# Approximate values from a learned model for materials that may not exist

With ML-DFT (r2SCAN), we obtain for ZnCr₈Nb₃ (R3m) a predicted E_g of 0.0 eV.